# Predictions of a model fitted to DFT

[ML-r2SCAN] Cs8Zr32GeSb7P16 (P-6m2): imaginary dielectric function ε2 (interband only) at 3 eV = 11
[ML-r2SCAN] Sr2LuSbO6 (P21/c): first-order pressure coefficient of the electronic gap = 64 meV/GPa
[ML-r2SCAN] SrPd5Ga2 (No. 71): Debye temperature (ΘD) = 283 K
[ML-r2SCAN] Zn4Ga3Co3Ni6Rh3 (No. 123): plasma frequency along the direction where it is lowest = 3.4 eV
[ML-r2SCAN+rVV10] K7O2BrCl2 (No. 219): electron DOS effective mass = 0.4 m₀
[ML-r2SCAN+rVV10] MgZn4Te5 (No. 160): lattice vibrational free energy at 1000 K = -467 meV atom⁻¹
[ML-r2SCAN] Mn5Sb2 (Ibam): estimated band gap with SOC = 0.0 eV
[ML-r2SCAN] Cr6MoSn (Cm): ΔHf (incl. SOC) = 0.1 eV per atom
[ML-HSE06] MgNbO3 (No. 62): estimated minimum direct energy gap = 1.3 eV
[ML-r2SCAN] Zr4AlC2S (No. 2): elastic constant C12 = 72 GPa
[ML-r2SCAN+rVV10] Pb2CaUS6 (No. 146): hole effective mass mh* in the (001) plane = 2.7 m₀
[ML-r2SCAN] Cs2Zn3HgF12 (No. 166): lowest bare plasma energy over all polarisations = 0.7 eV